Machine-learning estimates (not simulated directly)

RuAl in contact with 3C-SiC(001) / ML-r2SCAN with HSE06 band edges (remark: this method failed a lab check) / Schottky barrier to the conduction band 0.7 eV
ZrNi in contact with ZnS(001) / ML-r2SCAN with HSE06 band edges (remark: this method failed a lab check) / Schottky barrier to the conduction band 1.0 eV
Ni2B in contact with β-Ga2O3(001) / ML-r2SCAN with HSE06 band edges (remark: this method failed a lab check) / Schottky barrier to the conduction band 0.6 eV
ZrSi in contact with AlN(0001) / ML-r2SCAN with HSE06 band edges (remark: this method failed a lab check) / Schottky barrier to the conduction band 2.5 eV
Zr3In on SiGe(110) / ML-r2SCAN with HSE06 band edges (remark: this method failed a lab check) / Schottky barrier to the conduction band 0.5 eV
TiAl in contact with Si(001), with interfacial Al / ML-r2SCAN with HSE06 band edges (remark: this method failed a lab check) / Schottky barrier to the conduction band 0.4 eV
WRh3 in contact with diamond(110) / ML-r2SCAN with HSE06 band edges (remark: this method failed a lab check) / Schottky barrier to the conduction band 4.3 eV
ErS on Ge(110) / ML-r2SCAN with HSE06 band edges (remark: this method failed a lab check; 4f levels left out) / Schottky barrier to the conduction band 0.8 eV
CrSi on Si(110) / ML-r2SCAN with HSE06 band edges (remark: this method failed a lab check) / Schottky barrier to the conduction band 0.5 eV
IrSn in contact with ZnO(000-1) / ML-r2SCAN with HSE06 band edges (remark: this method failed a lab check) / Schottky barrier to the conduction band 0.3 eV
TaRu on Ge(110) / ML-r2SCAN with HSE06 band edges (remark: this method failed a lab check) / Schottky barrier to the conduction band 0.6 eV
TiFe2 on GaN(10-10) / ML-r2SCAN with HSE06 band edges (remark: this method failed a lab check) / Schottky barrier to the conduction band 0.8 eV
MoPt2Si3 in contact with ZnO(000-1) / ML-r2SCAN with HSE06 band edges (remark: this method failed a lab check) / Schottky barrier to the conduction band 0.2 eV
ZrRu2 on ZnTe(001) / ML-r2SCAN with HSE06 band edges (remark: this method failed a lab check) / Schottky barrier to the conduction band 1.2 eV
Rh2P in contact with CdSe(000-1) / ML-r2SCAN with HSE06 band edges (remark: this method failed a lab check) / Schottky barrier to the conduction band 0.2 eV
Pd2Ge on Ge(110) / ML-r2SCAN with HSE06 band edges (remark: this method failed a lab check) / Schottky barrier to the conduction band 0.6 eV
PdSn3 on BAs(110) / ML-r2SCAN with HSE06 band edges (remark: this method failed a lab check) / Schottky barrier to the conduction band 1.6 eV
Cd in contact with AlN(000-1) / ML-r2SCAN with HSE06 band edges (remark: this method failed a lab check) / Schottky barrier to the conduction band 3.8 eV
VPt3 on CdS(10-10) / ML-r2SCAN with HSE06 band edges (remark: this method failed a lab check) / Schottky barrier to the conduction band 0.3 eV
Pt2Ga3 in contact with AlGaAs2(110) / ML-r2SCAN with HSE06 band edges (remark: this method failed a lab check) / Schottky barrier to the conduction band 1.0 eV
Pt2Ga3 in contact with α-Ga2O3(0001) / ML-r2SCAN with HSE06 band edges (remark: this method failed a lab check) / Schottky barrier to the conduction band 1.1 eV
Y5Si3 in contact with CdS(0001) / ML-r2SCAN with HSE06 band edges (remark: this method failed a lab check) / Schottky barrier to the conduction band -0.4 eV
WIr3 in contact with Ge(110) / ML-r2SCAN with HSE06 band edges (remark: this method failed a lab check) / Schottky barrier to the conduction band 0.5 eV
RuB2 in contact with InGaAs2(001) / ML-r2SCAN with HSE06 band edges (remark: this method failed a lab check) / Schottky barrier to the conduction band -0.1 eV
Mg5Ga2 on Si(001) / ML-r2SCAN with HSE06 band edges (remark: this method failed a lab check) / Schottky barrier to the conduction band 0.3 eV
Ta3Au on InGaP2(001) / ML-r2SCAN with HSE06 band edges (remark: this method failed a lab check) / Schottky barrier to the conduction band 0.8 eV
HfRh in contact with GaAs(001) / ML-r2SCAN with HSE06 band edges (remark: this method failed a lab check) / Schottky barrier to the conduction band 0.5 eV
YSn3 in contact with N-terminated diamond(111) / ML-r2SCAN with HSE06 band edges (remark: this method failed a lab check) / Schottky barrier to the conduction band 0.9 eV
TaB in contact with ZnTe(110) / ML-r2SCAN with HSE06 band edges (remark: this method failed a lab check) / Schottky barrier to the conduction band 0.9 eV
IrGe on SiGe(001) / ML-r2SCAN with HSE06 band edges (remark: this method failed a lab check) / Schottky barrier to the conduction band 0.8 eV
TaPt3 in contact with β-Ga2O3(-201) / ML-r2SCAN with HSE06 band edges (remark: this method failed a lab check) / Schottky barrier to the conduction band 0.3 eV
Li in contact with ZnO(000-1) / ML-r2SCAN with HSE06 band edges (remark: this method failed a lab check) / Schottky barrier to the conduction band -0.3 eV